According to ML-hybrid DFT (HSE06), tetragonal NdTeF in P4/nmm has a formation enthalpy of -2.87 eV/atom.

According to ML-DFT (r2SCAN), tetragonal Co2ZrSi2 in I4/mmm has a room-temperature resistivity of 11.7 micro-ohm cm.

At the ML-r2SCAN+rVV10 level, orthorhombic TaK3Te2S2 in Fmm2 shows a hole effective mass mp* of 0.91 m₀.

At the ML-r2SCAN with HSE06 band edges level, the Si (110)/NbAu2 interface, with interfacial Te (remark: this method failed a lab check) shows an n-type Schottky barrier height of 0.35 eV.

According to an ML model of the study of a defect (r2SCAN, against HSE06's band edges, with one trapped carrier's self-interaction removed), the N_S defect in spinel Al5CuS8 (remark: further charges may be stable) has a defect formation energy (DFE) with EF at the center of the band gap, under defect-favoring growth conditions of 1.49 eV.

At the ML-HSE06 + spin-orbit coupling level, In0.75Ga0.25As/Al0.75Ga0.25As on In0.5Al0.5As0.625P0.375(110) (remark: this method failed a lab check) shows a valence band lineup (In0.75Ga0.25As measured from Al0.75Ga0.25As) of 0.52 eV.

According to ML-DFT (r2SCAN), Nb3Al in contact with a-HfO2 (remark: a learned potential made the glass) has an unrelaxed Wad of 2.47 J m⁻².

At the ML-DFT (r2SCAN) level, monoclinic Sn2Mg2AsP3 in C2 shows a r2SCAN electronic dielectric constant of 8.5.

According to ML-DFT (r2SCAN), cubic Ni4ScY in F-43m has a shear modulus G of 59 GPa.

At the ML-DFT (r2SCAN) level, the (10-1) surface of Ni6GaZn3 in P21/m shows a work function φ of 4.56 eV.

According to ML-DFT (r2SCAN), Ta16Mn48C15 in P4332 has an intraband plasma frequency of 1.03 eV.

At the ML-DFT (r2SCAN) level, orthorhombic PtPd2NaSi2 in Imm2 shows a formation enthalpy of -0.64 eV/atom.

At the ML-DFT (r2SCAN) level, the (0001) surface plane of trigonal Ti2Pt4Pd9Cs2Te30 in P-31m shows a r2SCAN-calculated adsorption energy E_ads for OOH of 3.77 eV.

At the ML-r2SCAN+rVV10 with HSE06 band edges level, P6_3/mmc CaIn2P2 (10-10) covered by Fm-3m Cu (111) (remark: this method failed a lab check) shows an n-type Schottky barrier height of 1.44 eV.

At the ML-r2SCAN+rVV10 with HSE06 band edges level, monolayer ZrS2 on NbSe2 (remark: this method failed a lab check) shows an n-type Schottky barrier height of 0.69 eV.

At the ML-hybrid DFT (HSE06) level, the Sn_Bi defect in monoclinic BiCa2F in P2_1/c (remark: further charges may be stable) shows a transition level ε(1+/0) measured from the VBM of 0.11 eV.

At the ML-DD-r2SCANH with spin-orbit coupling level, orthorhombic AlAgTeSe in I2_12_12_1 shows an estimated E_gap of 2.30 eV.

According to ML-r2SCAN+rVV10 with HSE06 band edges, Ta (110) on β-YF3-type YF3 (111) has an n-type Schottky barrier height of 3.50 eV.

According to ML-DFT (r2SCAN), tetragonal Co10Ga3ZnAuEr in P4mm has a room-temperature resistivity of 23.2 micro-ohm cm.

At the ML-DFT (r2SCAN) level, rhombohedral Zr3BeGeMoN8 in R3 shows a shear modulus G of 72 GPa.

According to ML-r2SCAN with HSE06's shift, a-Si-Zr-Al-Ca-O-N (cation ratio Si:Zr:Al:Ca = 66:14:13:7, N/(N+O) = 0.5) (remark: a learned potential made the glass; this method failed a lab check) has an estimated Tauc-plot optical bandgap of 3.85 eV.

At the ML model of a dielectric-dependent hybrid + spin-orbit coupling level, a β-(InxGa1−x)2O3 (x = 0.125)/β-Al0.25In0.5Ga1.25O3 heterostructure (substrate: β-Sc2O3(001)) (remark: this method failed a lab check) shows a conduction band lineup (β-Al0.25In0.5Ga1.25O3 measured from β-In0.25Ga1.75O3) of -0.02 eV.

According to ML-r2SCAN with HSE06 band edges, the N_Te defect in cubic ZnTeSe2 in I-43m (in the growth that favours it most) (remark: further charges may be stable) has an E_form (EF at midgap) of 3.24 eV.

At the ML-DFT (r2SCAN) level, tetragonal TiPd4Sr2Ge3 in P-4m2 shows an intraband plasma frequency of 2.97 eV.